Compound	Symmetry	Case	Functional	Remark	Result
triclinic Zr6VLa3O18	#1	-	ML-r²SCAN	-	G 66 GPa
YAlO3 (001) (Pnma) grown on SrN2O6 (100) (Pa-3)	-	-	ML-r2SCAN+rVV10	this method failed a lab check	work of separation 1.1 J/m^2
monoclinic Ta2Se7	#14	-	ML-r2SCAN and r2SCAN+rVV10	-	ε(0) 14
hexagonal HgSr2N (10-10)	#194	-	ML-r²SCAN	-	surface energy γ 0.4 J/m^2
BiOCl (001) (P4/nmm) grown on AgIn5Se8 (001) (P-42m)	-	-	ML-r2SCAN+rVV10	this method failed a lab check	work of separation 0.3 J/m^2
H-terminated diamond (110)/YCu2 interface	-	-	ML-r²SCAN	-	specific interfacial energy 0.3 J/m^2
In2AlAs3	C2	-	ML-HSEsol	-	high-frequency relative permittivity 10
GaAs (110)/Rh2Si interface	-	-	ML-r²SCAN	-	specific interfacial energy 0.9 J/m^2
Sr5W3O14	R-3m	-	ML-r²SCAN	-	ε(0) 41
hexagonal Rh2O	#194	-	ML-PBEsol+SOC	-	electron-phonon resistivity at 300 K 21 μΩ cm
amorphous Mo65Bi27Ta8 oxide	-	-	ML-r²SCAN	a learned potential made the glass	total dielectric constant (electronic + ionic) 18
GaSb covered by a-Si0.8N0.2O2.1	-	-	ML-r2SCAN with hybrid band edges	a learned potential made the glass; this method failed a lab check	conduction-band offset ΔEc (Si0.8N0.2O2.1 relative to GaSb) 3.5 eV
monoclinic In2Ag2Ca (110)	#12	-	ML-r²SCAN	-	surface energy γ 0.7 J/m^2
monoclinic GdNa2IO6	#14	carbon interstitial	an ML model of the study of a defect (r2SCAN, against HSE06's band edges)	further charges may be stable	defect formation energy (DFE) with EF at the center of the band gap, under defect-favoring growth conditions 4.3 eV
a-Mg0.6Ti0.35Si0.05O1.4	-	-	ML-HSE	a learned potential made the glass	estimated band gap (tail states included) 4.4 eV
PbZr0.75Ti0.25O3/KNbO3 heterojunction (substrate: YInO3(001))	-	-	an ML model of a dielectric-dependent hybrid+SOC	this method failed a lab check	electron barrier from PbZr0.75Ti0.25O3 into KNbO3 -1.1 eV
orthorhombic Cd3Te2S (010)	#36	-	ML-r2SCAN+rVV10	-	surface energy γ 0.4 J/m^2
Na2MgHf2S6	C2/m	Zn on Mg's site, in the growth that favours it most	ML-r2SCAN+rVV10 with HSE06 band edges	further charges may be stable	defect formation enthalpy with the Fermi energy at midgap 0.4 eV
orthorhombic TbP (100)	#62	-	ML-r2SCAN+rVV10	-	surface energy γ 1.2 J/m^2
a-As24Sb29Se33Si11Te3	-	-	ML-r2SCAN+D3	a learned potential made the glass	estimated energy gap excluding band tails 1.3 eV
trigonal Zn2Ta2MgO7	#144	at a temperature of 300 K	ML-r²SCAN	-	lattice thermal conductivity κl in the absence of isotopic disorder 2.3 W/mK
crystalline Ti3HfN4 on amorphous SiO2	-	-	ML-r²SCAN	a learned potential made the glass; this method failed a lab check	Φm,eff 3.4 eV
orthorhombic ScNaS2 (010)	#33	from the bulk band edges	ML-r²SCAN	-	E_vac − E_VBM 6.0 eV
AlN (000-1)/Rh interface	-	-	ML-r²SCAN	-	specific interfacial energy 2.3 J/m^2